crystal & space group & theory & elastic constant C$_{12}$ [GPa] \\
\hline
O6 Pa1 Sr3 & No. 148 & ML-r2SCAN & 75 \\
Pd1 Rh1 Ru1 S4 & No. 74 & ML-r2SCAN & 104 \\